Estimated by a model fitted to DFT

| Crystal | Functional | Remark | Result |
|---|---|---|---|
| hexagonal NbN(10-10) deposited on tetragonal Ga2Te5(101) | ML-predicted r²SCAN+rVV10 | this method failed a lab check: work of separation | work of separation (WoS) 0.35 J/m2 |
| Fm-3m TaC(100) on P63/mmc Dy(0001) | ML-predicted r²SCAN+rVV10 | - | work of separation (WoS) 2.84 J/m2 |
| hexagonal NiAs(10-10) deposited on trigonal PtSe2(0001) | ML-predicted r²SCAN+rVV10 | - | work of separation (WoS) 0.39 J/m2 |
| P4/mmm FeNi(001) on P42/mnm IrO2(100) | ML-predicted r²SCAN+rVV10 | - | work of separation (WoS) 4.47 J/m2 |
| orthorhombic CoAsS(010) deposited on cubic Cu3NbSe4(100) | ML-predicted r²SCAN+rVV10 | - | work of separation (WoS) 0.87 J/m2 |
| orthorhombic NbB(010) deposited on orthorhombic BiTaO4(010) | ML-predicted r²SCAN+rVV10 | this method failed a lab check: work of separation | work of separation (WoS) 1.88 J/m2 |
| rhombohedral SbI3(0001) deposited on tetragonal PbTiO3(100) | ML-predicted r²SCAN+rVV10 | - | work of separation (WoS) 0.4 J/m2 |
| zircon-type ZrSiO4(100) deposited on rhombohedral RbLuS2(0001) | ML-predicted r²SCAN+rVV10 | - | work of separation (WoS) 0.31 J/m2 |
| NaCl-type NaI(100) deposited on orthorhombic CaCl2(100) | ML-predicted r²SCAN+rVV10 | - | work of separation (WoS) 0.17 J/m2 |
| Fm-3m Ag(110) on P63/mmc MoTe2(0001) | ML-predicted r²SCAN+rVV10 | this method failed a lab check: work of separation | work of separation (WoS) 0.85 J/m2 |
| delafossite PtCoO2(0001) deposited on hexagonal CuS(0001) | ML-predicted r²SCAN+rVV10 | - | work of separation (WoS) 3.39 J/m2 |
| monoclinic NbAs2(20-1) deposited on orthorhombic SrGa2Te4(110) | ML-predicted r²SCAN+rVV10 | this method failed a lab check: work of separation | work of separation (WoS) 0.8 J/m2 |
| body-centered cubic V(100) deposited on tetragonal Ni2B(110) | ML-predicted r²SCAN+rVV10 | - | work of separation (WoS) 4.94 J/m2 |
| CsCl-type TbMg(100) deposited on tetragonal KGa3(112) | ML-predicted r²SCAN+rVV10 | this method failed a lab check: work of separation | work of separation (WoS) 2.19 J/m2 |
| Pt3Sn(111)/NbC(001) (rock salt type) stack | ML-predicted r²SCAN+rVV10 | this method has passed no lab check, and failed one on pairs that react | interfacial cleavage energy 2.22 J/m2 |
| face-centered cubic Pd(111) deposited on β-Li3Sb(111) | ML-predicted r²SCAN+rVV10 | this method failed a lab check: work of separation | work of separation (WoS) 1.93 J/m2 |
| Fm-3m Fe3Si(110) on Fm-3m Rh(110) | ML-predicted r²SCAN+rVV10 | - | work of separation (WoS) 4.97 J/m2 |
| cubic NbO(100) deposited on orthorhombic SrZrO3(010) | ML-predicted r²SCAN+rVV10 | this method failed a lab check: work of separation | work of separation (WoS) 3 J/m2 |
| P-Ti3AlC(100) deposited on orthorhombic V2B3(111) | ML-predicted r²SCAN+rVV10 | - | work of separation (WoS) 3.87 J/m2 |
| P42/mnm TaO2(100) on P63/mmc BaAgSb(0001) | ML-predicted r²SCAN+rVV10 | this method failed a lab check: work of separation | work of separation (WoS) 0.75 J/m2 |
| hexagonal Zr5Ge3(0001) deposited on tetragonal Fe2B(101) | ML-predicted r²SCAN+rVV10 | - | work of separation (WoS) 3.37 J/m2 |
| orthorhombic perovskite BaPbO3(001) deposited on cubic BaZrO3(110) | ML-predicted r²SCAN+rVV10 | - | work of separation (WoS) 2.94 J/m2 |
| B35 CoSn(10-10) deposited on rhombohedral SnSb2Te4(0001) | ML-predicted r²SCAN+rVV10 | this method failed a lab check: work of separation | work of separation (WoS) 1 J/m2 |
| Fm-3m Rh(111) on C2/m Ta2Te3(20-1) | ML-predicted r²SCAN+rVV10 | - | work of separation (WoS) 1.45 J/m2 |